Surrogate-model predictions

Within estimated r2SCAN+rVV10, tetragonal PbTiO3(210)/rhombohedral Cs2O(10-14) is found to have a work of separation (WoS) of 1.69 J/m².
the interface between TiN(001) and HfSi(210) was studied in estimated r2SCAN+rVV10 (remark: this method has passed no lab check, and failed one on pairs that react), where its interfacial cleavage energy equals 1.73 J/m².
Within estimated r2SCAN+rVV10, trigonal Sb2Te(0001)/cubic AuZn(110) is found to have a work of separation (WoS) of 0.81 J/m².
Within estimated r2SCAN+rVV10, hexagonal PtSn(10-10)/orthorhombic CrB(111) is found to have a work of separation (WoS) of 1.88 J/m².
hexagonal Cd(10-11)/tetragonal InGaSb2(100) [zincblende (110)] was studied in estimated r2SCAN+rVV10 (remark: this method failed a lab check: work of separation), where its work of separation (WoS) equals 0.99 J/m².
Within estimated r2SCAN+rVV10, tetragonal AgAlSe2(101)/tetragonal CdSnP2(101) is found to have a work of separation (WoS) of 0.84 J/m².
Within estimated r2SCAN+rVV10, cubic Ti2C(111)/tetragonal NbBO4(100) (remark: this method failed a lab check: work of separation) is found to have a work of separation (WoS) of 4.03 J/m².
cubic Mo(100)/rhombohedral KNdTe2(10-11) was studied in estimated r2SCAN+rVV10 (remark: this method failed a lab check: work of separation), where its work of separation (WoS) equals 1.22 J/m².
Within estimated r2SCAN+rVV10, hexagonal ThIr5(11-21)/tetragonal TiAl(101) is found to have a work of separation (WoS) of 4.99 J/m².
hexagonal Ta3AlC2(0001)/cubic BaF2(111) was studied in estimated r2SCAN+rVV10 (remark: this method failed a lab check: work of separation), where its work of separation (WoS) equals 0.78 J/m².
Within estimated r2SCAN+rVV10, Ga(010) on Al-ended LiAlO2(101) (γ-LiAlO2 structure) (remark: this method failed a lab check: a work of adhesion's change between two substrates) is found to have an interfacial cleavage energy of 1.15 J/m².
tetragonal Bi2O2Te(103)/tetragonal AlInAs2(100) [zincblende (110)] was studied in estimated r2SCAN+rVV10, where its work of separation (WoS) equals 0.9 J/m².
cubic Ta(110)/rhombohedral Y2C(0001) was studied in estimated r2SCAN+rVV10, where its work of separation (WoS) equals 2.88 J/m².
Within estimated r2SCAN+rVV10, orthorhombic SrSn(001)/hexagonal NbB2(10-11) is found to have a work of separation (WoS) of 1.43 J/m².
P42/mnm TiO2(110) on F-43m HoNiSb(110) was studied in estimated r2SCAN+rVV10, where its work of separation (WoS) equals 1.54 J/m².
Within estimated r2SCAN+rVV10, P42/mnm RuO2(101) on I-42d ZnCN2(100) (remark: this method failed a lab check: work of separation) is found to have a work of separation (WoS) of 0.87 J/m².
Within estimated r2SCAN+rVV10, cubic GaSb(110)/orthorhombic SiB3(010) is found to have a work of separation (WoS) of 1.76 J/m².
Within estimated r2SCAN+rVV10, hexagonal Ti3SiC2(0001)/hexagonal Ti5Si3(10-10) is found to have a work of separation (WoS) of 4.44 J/m².
Pnma TlAgTe(101) on Pmn21 Cu2ZnSiS4(110) was studied in estimated r2SCAN+rVV10, where its work of separation (WoS) equals 0.39 J/m².
Within estimated r2SCAN+rVV10, cubic Mg3NF3(100)/cubic CuI(110) is found to have a work of separation (WoS) of 0.65 J/m².
trigonal Ni2In3(01-11)/hexagonal WN(0001) was studied in estimated r2SCAN+rVV10, where its work of separation (WoS) equals 3.44 J/m².
Within estimated r2SCAN+rVV10, cubic PrN(100)/cubic RbI(100) is found to have a work of separation (WoS) of 0.34 J/m².
cubic C(110)/cubic Gd2Ti2O7(110) was studied in estimated r2SCAN+rVV10, where its work of separation (WoS) equals 1.3 J/m².
Within estimated r2SCAN+rVV10, cubic Ag(110)/tetragonal Dy2O2Te(101) (remark: this method failed a lab check: work of separation) is found to have a work of separation (WoS) of 0.86 J/m².
Within estimated r2SCAN+rVV10, cubic CdTe(100)/orthorhombic SrSi6N8(100) is found to have a work of separation (WoS) of 0.83 J/m².
Pm-3m RbCaF3(110) on P21/c Ba2Bi2O5(100) was studied in estimated r2SCAN+rVV10, where its work of separation (WoS) equals 0.62 J/m².
Within estimated r2SCAN+rVV10, orthorhombic Bi2O2S(021)/rhombohedral KLaTe2(0001) is found to have a work of separation (WoS) of 0.36 J/m².
hexagonal ZrNi3(0001)/hexagonal MgB2(10-11) was studied in estimated r2SCAN+rVV10, where its work of separation (WoS) equals 3.52 J/m².
tetragonal In(001)/tetragonal Nb5Si3(110) was studied in estimated r2SCAN+rVV10, where its work of separation (WoS) equals 2.72 J/m².
Within estimated r2SCAN+rVV10, cubic Cu3VS4(110)/tetragonal CuInS2(110) is found to have a work of separation (WoS) of 0.79 J/m².
Fd-3m TiW(111) [bcc (111)] on P6/mmm YbSi2(10-11) was studied in estimated r2SCAN+rVV10, where its work of separation (WoS) equals 3.68 J/m².
Within estimated r2SCAN+rVV10, C2/m NbSb2(20-1) on Pnma Ni2Si(100) is found to have a work of separation (WoS) of 2.58 J/m².